Li2Te in Fm-3m, No. 225, at 300 K by ML-DFT-r2SCAN → lattice thermal conductivity 9.0 W/(m K)
MoO4Sn in Cmmm, No. 65, at 300 K by ML-r²SCAN+U → lattice thermal conductivity 41 W/(m K)
Na2TeO3 in P21/c, at 300 K by ML-DFT-r2SCAN → lattice thermal conductivity 1.91 W/(m K)
Ca6S7Sb6Se14 in Pc, No. 7, at 300 K by ML-DFT-r2SCAN → lattice thermal conductivity 0.54 W/(m K)